Neither calculated nor measured, every value below is a machine-learned model's estimate of what the named method would find. Some random noise has been added.

Using ML-predicted r2SCAN+rVV10, we find that the interfacial work of separation for the TiN(001)/sinoite-type Si2N2O(110) junction incorporating O at 0.11 monolayer coverage (remark: this method failed its lab check) is 1.7 J/m2.
Estimated interfacial work of separation for AgMg(110) deposited over 7.4 atoms of C per square nanometre on ZrO2(111) (baddeleyite structure) (remark: this method failed a lab check: a work of adhesion's change between two substrates) (ML-predicted r2SCAN+rVV10): 1.12 J/m².
If ML-predicted r2SCAN is used for the Mo(110)/Sr-ended SrHfO3(101) (orthorhombic perovskite structure) interface after the addition of 3.0e14 O atoms per square centimetre (remark: not checked against measurements), the resulting film-substrate work of separation (including relaxation, with the impurity remaining on the surface where it is more stable) is about 0.4 J/m².
The separation energy per unit area (after relaxation, impurity kept on the side that minimizes the energy) that ML-predicted r2SCAN assigns to Zn(0001) on rutile-type TiO2(110) with 9.1e14 C atoms per square centimetre where the two meet (remark: not checked against measurements) is 1.07 J/m².
ML-predicted r2SCAN+rVV10 interfacial work of separation for Pt(111) on rock salt-type VN(001) with Zr at a dose of 1.3e15 cm^-2 where the two meet (remark: this method has passed no lab check, and failed one on pairs that react): about 2.8 J/m².
The relaxed work of separation that ML-predicted r2SCAN assigns to the RuAl(110)/YAlO3(100) (orthorhombic perovskite structure) interface with 6.6 N atoms per square nanometre (remark: not checked against measurements) is 1.1 J/m².
We report the ML-predicted r2SCAN relaxed work of separation (cost per unit area of detaching the film, with the impurity on the more favourable face) for Ba(110) on Sc2O3(110) (bixbyite structure) with 11.0 atoms/nm² of F where the two meet (remark: not checked against measurements) as 1.10 J/m².
Checked the ML-predicted r2SCAN+rVV10 work of adhesion (energy per area to part the interface into relaxed surfaces, leaving the impurity where the energy is lower) for antifluorite-type Li2O(111) covered first with 1 ML of Cr and then with Sn(100) (remark: this method failed a lab check: a work of adhesion's change between two substrates) and got about 0.8 J/m2.
For the interface between Na(110) and TaN(001) (rock salt structure) containing an amount of O equivalent to 1.33 ML (remark: this method has passed no lab check, and failed one on pairs that react), the relaxed work of separation (cost per unit area of detaching the film, with the impurity on the more favourable face) expected from ML-predicted r2SCAN+rVV10 is about 3.1 J/m².
The ML-predicted r2SCAN functional places the interfacial work of separation for the interface between Nb(110) and tugarinovite-type MoO2(010) containing 6.2 atoms/nm² of F (remark: not checked against measurements) at about 1.28 J/m².
[ML-predicted r2SCAN] The work of separation (relaxed separated slabs minus the joined interface, per unit area, with the impurity on its preferred side) for Os(0001) in contact with C-ended tungsten carbide-type WC(0001) across an interface containing 4.6 atoms/nm² of N (remark: not checked against measurements) is about 4.50 J/m².
As for Al3Sc(111) bonded to TaN(001) (rock salt structure) with a sheet density of 3.5e14 H atoms per cm² in between (remark: this method has passed no lab check, and failed one on pairs that react), the interfacial work of separation (both surfaces relaxed, impurity retained by the one that binds it more strongly) with ML-predicted r2SCAN+rVV10 comes out at about 1.8 J/m2.
The ML-predicted r2SCAN functional places the relaxed work of separation (impurity left on the energetically preferred surface) for a film of Au(111) on pseudobrookite-type Ta3N5(011) with F at an areal density of 14.3 nm^-2 at the interface (remark: not checked against measurements) at 1.27 J/m².
